Properties predicted by machine learning for possibly hypothetical materials

ML-r2SCAN run on trigonal Pr₂O₂Se (#164) finished: vib. free energy (100 K) = 40.3 meV/atom
ML-r2SCAN run on tetragonal Rb₅La₄Ge₄O₁₆F (#82) finished: vib. free energy (100 K) = 51.7 meV/atom